Machine-learning estimates, not calculations

Formula  System  Functional  Remark  Result
zinc-blende ZnS  Sr on Zn's site next to interstitial Ni  ML-estimated HSE06  shallow levels aren't counted  E_C − ε(+2/+1) 2.64 eV
tetragonal GeO2  complex of substitutional Sb on the Ge sublattice and a Co interstitial  ML-predicted HSE06  shallow levels aren't counted  charge transition level (+3/+2) below the conduction band minimum 1.92 eV